Surrogate-model predictions

| compound | theory | remark | interfacial work of separation [J m-2] |
|---|---|---|---|
| niobium(111) on Ti2AlC(0001) | ML-predicted r2SCAN+rVV10 | - | 3.83 |
| Pm-3n Nb3Au(100) on F-43m BeSe(100) | ML-predicted r2SCAN+rVV10 | this method failed a lab check: work of separation | 2.42 |
| titanium trialuminide (001) on HgCdO2(11-1) | ML-predicted r2SCAN+rVV10 | this method failed a lab check: work of separation | 3.44 |
| TiGa3(001) on nickel monosilicide (011) | ML-predicted r2SCAN+rVV10 | - | 3.03 |
| V3S(110) on TaRu(110) | ML-predicted r2SCAN+rVV10 | - | 3.78 |
| Pnma MoO3(100) on Fm-3m KCl(110) | ML-predicted r2SCAN+rVV10 | - | 0.2 |
| KPrO2(10-14) on Ba3GeO(010) | ML-predicted r2SCAN+rVV10 | - | 0.69 |
| ditantalum nitride (10-10) on CaMg2Bi2(0001) | ML-predicted r2SCAN+rVV10 | this method failed a lab check: work of separation | 1.99 |
| Fe(110) on BaF2(111) (fluorite structure) | ML-predicted r2SCAN+rVV10 | this method failed a lab check: a work of adhesion's change between two substrates | 0.71 |
| PdCu3(100) on zirconium(0001) | ML-predicted r2SCAN+rVV10 | - | 4.18 |
| beryllium telluride (100) on strontium oxide (100) | ML-predicted r2SCAN+rVV10 | - | 1.17 |
| P-3m1 PdTe2(0001) on Pm-3n Nb3Au(111) | ML-predicted r2SCAN+rVV10 | - | 3.05 |
| tungsten carbide (10-11) on beryllium(10-11) | ML-predicted r2SCAN+rVV10 | - | 4.3 |
| I41/amd HfSiO4(100) on P212121 KAs(010) | ML-predicted r2SCAN+rVV10 | - | 0.55 |
| potassium magnesium hydride (100) on tin monoxide (001) | ML-predicted r2SCAN+rVV10 | - | 0.18 |
| copper disulfide (110) on hafnium digermanide (021) | ML-predicted r2SCAN+rVV10 | - | 1.39 |
| PaIr3(110) on Mo3Al2C(110) | ML-predicted r2SCAN+rVV10 | - | 5.31 |
| Ti2AlN(0001) on ditantalum nitride (10-10) | ML-predicted r2SCAN+rVV10 | - | 4.45 |
| yttrium orthoaluminate (110) on Sr3P2O8(0001) | ML-predicted r2SCAN+rVV10 | - | 1.26 |
| I4/mmm In(001) on P6/mmm NbB2(10-11) | ML-predicted r2SCAN+rVV10 | - | 1.57 |
| niobium(110) on SrSn(001) | ML-predicted r2SCAN+rVV10 | - | 1.84 |
| tantalum diboride (10-12) on niobium monoboride (010) | ML-predicted r2SCAN+rVV10 | - | 5.77 |
| hafnium nitride (100) on potassium auride oxide (100) | ML-predicted r2SCAN+rVV10 | this method failed a lab check: work of separation | 0.61 |
| PdCu3(110) on Ba2ZnBi2(110) | ML-predicted r2SCAN+rVV10 | this method failed a lab check: work of separation | 1.57 |